Wherever a method is named below, the value is a machine-learned estimate of what it would give, not a calculation or measurement. Some random noise has been added.

The value we adopt for the estimated r2SCAN+rVV10 relaxed interfacial work of separation of the interface between Pt(111) and SnO2(101) (rutile structure) containing F at an areal density of 10.1 nm^-2 (remark: this method failed a lab check: a work of adhesion's change between two substrates) is about 1.7 J/m².
In this work, the binding energy (drop in energy from two distant neutral defects to one neutral pair) for the nearest-neighbour pair of the Al interstitial and the Mn interstitial in SiGe (F-43m) at the estimated HSE06 level is about 0.7 eV.
The predicted neutral complex binding energy for a single Cd atom replacing Si and an interstitial Cr atom in adjacent positions in the SiGe lattice, using estimated HSE06, is 1.9 eV.
Question: For Te at a site normally held by S and one Au atom in place of a host Mo atom side by side in monolayer MoS2, what is the neutral-pair binding energy (positive when the pair is more stable than its separate neutral parts) in estimated HSE06? Answer: about 0.87 eV.
The estimated HSE06 data give the pair binding energy for Be at a site normally held by W next to an interstitial Ta atom in bulk 2H-WSe2 (remark: all defects neutral) as 3.9 eV.
The short answer is that the estimated HSE06 binding energy (separated minus paired, all defects neutral) for substitutional Si on the Cu site and Hf at an interstitial site on neighbouring sites in Cu2O (Pn-3m) is 1.9 eV.
With estimated r2SCAN+rVV10, the relaxed work of separation (cost per unit area of detaching the film, with the impurity on the more favourable face) for the Ag(111)/HfO2(001) (baddeleyite structure) interface with S at 0.45 monolayer coverage (remark: this method failed a lab check: a work of adhesion's change between two substrates) is about 0.4 J/m2.
The estimated HSE06 prediction for the pair binding strength (energy by which the neutral pair lies below its separate neutral constituents) of the first-neighbour pair formed by Ca at a site normally held by Ge and the W_i defect in germanium is 2.31 eV.
We consider an interface holding F impurities at 8.9e14 cm⁻² between Au(111) and Co2Si-type Ni2Si(210) (remark: this method has passed no lab check, and failed one on pairs that react), for which the estimated r2SCAN+rVV10 work of separation after relaxation is about 0.62 J/m2.
Modelling the B_i defect at the interface of Ge(001) with an overlayer of LaSi2 (remark: an idealized interface) with estimated r2SCAN, one finds that the minimum segregation energy (interface minus semiconductor interior, at the most favourable site) is about -2.9 eV.
The table lists the estimated HSE06 interstitial trapping energy (energy before capture minus energy after, neutral charge states throughout) for the Fe_i defect trapped by the dopant-decorated vacancy InV in germanium as about 2.6 eV.
The estimated r2SCAN data give the segregation energy per atom (most stable interface position minus a position inside the semiconductor) for one Sn atom in place of a host Si atom at the SiGe(110) face beneath a layer of TiSi2 (C54) (remark: an idealized interface) as about -0.16 eV.
Based on estimated HSE06, the binding energy (drop in energy from two distant neutral defects to one neutral pair) for one Hf atom in place of a host Ge atom and the H interstitial on neighbouring sites in germanium is estimated at about 1.5 eV.
Result for the nearest-neighbour pair of Si at a site normally held by O and Se substituting for O in wurtzite ZnO, estimated HSE06 level, binding energy (neutral pair relative to its separate neutral parts, positive if bound): about 0.4 eV.
